About these data: all values are estimated by a machine-learned model of the named method and are neither calculated nor measured. Some random noise has been added.

If ML-predicted r2SCAN+rVV10 is used for an interface holding 9.2 P atoms per square nanometre between Li(110) and anti-CdI2-type Ta2C(0001) (remark: this method has passed no lab check, and failed one on pairs that react), the resulting impurity-modified work of separation is 2.51 J/m2.
The ML-predicted r2SCAN data give the interface segregation energy for a substitutional N atom in the interfacial region of ScZn (relaxed from COD 1527719)/Si(001) (remark: an idealized interface) as about -4.10 eV.
For the relaxed separation energy per unit area of a film of Co(0001) on TiO2-ended cubic perovskite-type SrTiO3(001) with 13.2 B atoms per square nanometre at the interface (remark: not checked against measurements), ML-predicted r2SCAN yields 2.4 J/m2.
For the Pb(111)/TaN(10-10) (tungsten carbide structure) junction incorporating an amount of Cr equivalent to 1.44 ML (remark: not checked against measurements), the ML-predicted r2SCAN work of adhesion (energy per area to part the interface into relaxed surfaces, leaving the impurity where the energy is lower) is 2.33 J/m2.
Using ML-predicted HSE06, we find that the defect binding energy (pair and separate parts all uncharged, positive means bound) for Au at an interstitial site directly beside a single La atom replacing Ge in GeO2 (P3121) is about 2.28 eV.
